However they are worded, all statements below give machine-learned estimates of the named method's results, not calculations or measurements. Some random noise has been added.

System: an extra W atom between lattice sites at an interface site in the TaSi2/SiGe(110) stack (remark: an idealized interface); functional: estimated r2SCAN; segregation energy (best interface site versus semiconductor bulk, negative values favour pile-up): about -3.27 eV.
The estimated r2SCAN number for the dopant segregation energy of the ErSi/Ge(001) heterointerface hosting Co at an interstitial site (remark: an idealized interface) is -1.87 eV.
Note on Se occupying one Si site at an interface site in the Be/SiGe(001) stack (remark: an idealized interface): solute segregation energy (energy with the dopant at its preferred interface site less that with it in the semiconductor) with estimated r2SCAN is -2.1 eV.
Checked the estimated r2SCAN segregation energy (minimum dopant energy over interface sites minus its energy within the semiconductor) for the Sn-on-Si substitution at the interface that Si(001) forms with amorphous Sc0.8Y0.2O1.5 (remark: an idealized interface; a learned potential made the glass) and got about 0.09 eV.
The dopant segregation energy for a substitutional Sb atom at the boundary between Si(111) and a film of CaAl2 (relaxed from COD 1010450) (remark: an idealized interface), according to estimated r2SCAN, is -1.4 eV.
Entry for the Fe interstitial located at the SiGe(110)/Sc3Si5 (AlB2 type with ordered vacancies) boundary (remark: an idealized interface): estimated r2SCAN interfacial dopant segregation energy = -3.0 eV.
The estimated r2SCAN value of the interfacial segregation energy for a single Al interstitial at the Si(001) face beneath a layer of YSe (remark: an idealized interface) is -2.3 eV.
We report the estimated r2SCAN segregation energy (final minus initial energy as the dopant leaves the semiconductor interior for the best interface site) for an extra Ag atom between lattice sites at the interface between amorphous Ta0.7La0.3O2.2 and Si(001) (remark: an idealized interface; a learned potential made the glass) as about -1.0 eV.
Modelling the P_Ge substitutional defect at the VSi2/Ge(111) interface (remark: an idealized interface) with estimated r2SCAN, one finds that the dopant segregation energy (positive if the dopant prefers the semiconductor interior to every interface site) is -0.89 eV.
Estimated r2SCAN | substitutional Ga on the Si site at the interface of ErBi on Si(111) (remark: an idealized interface) | bulk-to-interface transfer energy (dopant energy at the best interface site minus that in the semiconductor) | -0.3 eV
The estimated r2SCAN prediction for the segregation energy of an interstitial O atom at the interface that SiGe(001) forms with NbSi2 (CrSi2 type) (remark: an idealized interface) is -1.8 eV.
In the case of the amorphous Ta0.6Si0.4O2.3/Si(001) interface with an extra Ta atom between lattice sites (remark: an idealized interface; a learned potential made the glass), the best-site segregation energy (interface minus semiconductor interior) from estimated r2SCAN is 0.1 eV.
Going by estimated r2SCAN, the segregation energy (negative when the best interface site is more stable than a site inside the semiconductor) for the F interstitial at the junction of amorphous Zr0.9Y0.1O1.95 and Si(001) (remark: an idealized interface; a learned potential made the glass) should be -2.5 eV.
Property: segregation energy; system: one Ta atom in an interstitial position at the boundary between Si(110) and a film of Re (remark: an idealized interface); estimated r2SCAN value: -2.73 eV.
For one Li atom in an interstitial position at the interface that Si(001) forms with amorphous Ho2Si2O7 (remark: an idealized interface; a learned potential made the glass), the segregation energy (energy change on moving the dopant from inside the semiconductor to its most stable interface site) expected from estimated r2SCAN is about -2.99 eV.
Estimated segregation energy per atom (most stable interface position minus a position inside the semiconductor) for a single Bi atom replacing Si at the interface of Si(001) with an overlayer of TaGe2 (remark: an idealized interface) (estimated r2SCAN): -0.8 eV.
